Machine-learning estimates for known or invented materials (not simulated directly):

## LaInF4 in No. 155
ML-DD-r2SCANH results
excess of the least direct gap over the band gap by DD-r2SCANH: 0.166 eV

## ordered Na0.5Li0.5GaC in No. 194
ML-DD-r2SCANH results
excess of the least direct gap over the band gap by DD-r2SCANH: 0.076 eV

## Li2NiGeO4 in Pc
ML-DD-r2SCANH with spin-orbit coupling results
excess of the least direct gap over the band gap by DD-r2SCANH: 0.056 eV

## HgBeSe2 in I-42d
ML-DD-r2SCANH with spin-orbit coupling results
excess of the least direct gap over the band gap by DD-r2SCANH: 0.000 eV

## ZnAl4Sb4S in No. 160
ML-DD-r2SCANH with spin-orbit coupling results
excess of the least direct gap over the band gap by DD-r2SCANH: 0.049 eV

## K2NaInSb2 in No. 64
ML-DD-r2SCANH with spin-orbit coupling results
excess of the least direct gap over the band gap by DD-r2SCANH: 0.013 eV

## Mg4In2As3I5 in No. 25
ML-DD-r2SCANH with spin-orbit coupling results
excess of the least direct gap over the band gap by DD-r2SCANH: 0.000 eV

## Li2SnO3 in No. 9
ML-DD-r2SCANH with spin-orbit coupling results
excess of the least direct gap over the band gap by DD-r2SCANH: 0.034 eV

## Ca4Hf2SiNi2O12 in No. 2
ML-DD-r2SCANH results
excess of the least direct gap over the band gap by DD-r2SCANH: 0.035 eV

## VNb2TeIF3Cl3 in No. 8
ML-DD-r2SCANH with spin-orbit coupling results
excess of the least direct gap over the band gap by DD-r2SCANH: 0.022 eV

## HgGeO3 in No. 162
ML-DD-r2SCANH with spin-orbit coupling results
excess of the least direct gap over the band gap by DD-r2SCANH: 0.389 eV

## Ca2RuC18H18Br6 in No. 147
ML-DD-r2SCANH with spin-orbit coupling results
excess of the least direct gap over the band gap by DD-r2SCANH: 0.026 eV